Estimates for ideal, clean interfaces

| Formula | Method | Remark | Work of interfacial separation [J m-2] |
|---|---|---|---|
| Pm-3m CuAu3(110) on Pnnm FeSe2(101) | ML-r2SCAN+rVV10 | this method failed a lab check: work of separation | 1.4 |
| NbC(100) (Fm-3m) deposited on CuSe₂(010) (Pnnm) | ML-r2SCAN+rVV10 | - | 0.9 |